These calculated values have been blurred a little, so none is exact.

In the case of nitrogen-site carbon adjacent to nitrogen-site carbon in AlN, the E$_{bind}$ (neutral defects, > 0 is attractive) from approximate HSE is 0.27 eV.
With the approximate HSE functional, the E$_{bind}$ (neutral defects, > 0 is attractive) for arsenic-site carbon adjacent to gallium-site copper in GaAs (remark: C_As–Cu_Ga(0) may not be converged) works out to about -0.78 eV.
For C on N's site next to Sc on Al's site in wurtzite AlN (P63mc), we find the approximate HSE E$_{bind}$ (neutral defects, > 0 is attractive) to be about 0.61 eV.
For B on Ga's site next to interstitial Li in wurtzite GaN (P63mc), we find the approximate HSE E$_{bind}$ (neutral defects, > 0 is attractive) to be -0.1 eV.
For a fluorine interstitial adjacent to a fluorine interstitial in alpha-quartz SiO$_{2}$ (remark: the host may rearrange around F_i–F_i(0); F_i can rearrange into a lower defect), we find the approximate HSE E$_{bind}$ (neutral defects, > 0 is attractive) to be 2.9 eV.
Evaluating the E$_{bind}$ (neutral defects, > 0 is attractive) for Sb on Si's site next to Sn on Si's site in diamond cubic Si (Fd-3m) with approximate HSE gives -0.4 eV.
Modelling lanthanum-site germanium adjacent to lanthanum-site hafnium in hexagonal La$_{2}$O$_{3}$ (P-3m1) (remark: the host may rearrange around Ge_La–Hf_La(0); a level of Hf_La(0) may be missing) with approximate HSE, one finds that the E$_{bind}$ (neutral defects, > 0 is attractive) is 3.05 eV.
For arsenic-site carbon adjacent to arsenic-site sulfur in GaAs, the E$_{bind}$ (neutral defects, > 0 is attractive) at the approximate HSE level of theory is about 1.38 eV.
As for aluminum-site gallium adjacent to aluminum-site yttrium in α-Al$_{2}$O$_{3}$ (R-3c), the E$_{bind}$ (neutral defects, > 0 is attractive) with approximate HSE comes out at about -0.14 eV.
The approximate HSE prediction for the E$_{bind}$ (neutral defects, > 0 is attractive) of carbon-site sulfur adjacent to a carbon interstitial in 4H-SiC (remark: S_C–C_i(0) has rearranged away from the named sites) is 2.92 eV.
At the approximate HSE level, the E$_{bind}$ (neutral defects, > 0 is attractive) for a hydrogen interstitial adjacent to a hydrogen interstitial in GaAs is 3.03 eV.
Approximate HSE predicts the E$_{bind}$ (neutral defects, > 0 is attractive) for oxygen-site nitrogen adjacent to a hydrogen interstitial in cubic Sc$_{2}$O$_{3}$ to be about 5.04 eV.
In approximate HSE, the E$_{bind}$ (neutral defects, > 0 is attractive) associated with Mg on Ga's site next to Mg on Ga's site in zinc-blende GaAs (F-43m) is about -0.66 eV.
For the E$_{bind}$ (neutral defects, > 0 is attractive) for Te on As's site next to a vacancy of As in zinc-blende GaAs (F-43m) (remark: the host may rearrange around Te_As–v_As(0); Te_As–v_As can rearrange into a lower defect; v_As can rearrange into a lower defect), the approximate HSE value is about 0.6 eV.
